formula, space group, theory, result
K4HgGa12Sb6P4, R-3, ML-r2SCAN, cohesive energy 2.86 eV/atom
magnesium platinum tungsten oxide MgPtWO6, R-3m, ML-r2SCAN, estimated least direct gap 1.88 eV
Sr2Pr2Ga2Cu2S9, P21/m, ML-r2SCAN, Poisson ratio 0.272
rubidium sodium manganese oxide RbNa2MnO2, I4/mmm, ML-r2SCAN shifted to the HSE06 gap, direct absorption at 589 nm 0.1 per μm